Machine-learning estimates, not calculations

We ran estimated r2SCAN+rVV10 on CrB-type NiB(110) deposited on β′-TaRu(101) and found that its work of separation per unit area is 4.53 J/m².
We ran estimated r2SCAN+rVV10 on In(101)/B-terminated ScB2(0001) (remark: this method has passed no lab check, and failed one on pairs that react) and found that its interface separation energy is 2.41 J/m².
When hexagonal PdTe(0001) deposited on rhombohedral KErS2(0001) is calculated with estimated r2SCAN+rVV10 (remark: this method failed a lab check: work of separation), the work of separation per unit area is 0.48 J/m².
When tetragonal TiAl3(101) deposited on cubic Ag2O(110) is calculated with estimated r2SCAN+rVV10 (remark: this method failed a lab check: work of separation), the work of separation per unit area is 4.62 J/m².
We ran estimated r2SCAN+rVV10 on tetragonal Zr3Si(100) deposited on cubic CoAl(100) and found that its work of separation per unit area is 5.25 J/m².
We ran estimated r2SCAN+rVV10 on C15 HfMo2(110) deposited on cubic Dy2O3(110) (remark: this method failed a lab check: work of separation) and found that its work of separation per unit area is 2.46 J/m².
We ran estimated r2SCAN+rVV10 on W(110)/VC(110) (remark: this method has passed no lab check, and failed one on pairs that react) and found that its interface separation energy is 5.71 J/m².
When hexagonal Zr5Si3(10-10) deposited on orthorhombic PtGe2(010) is calculated with estimated r2SCAN+rVV10, the work of separation per unit area is 3.12 J/m².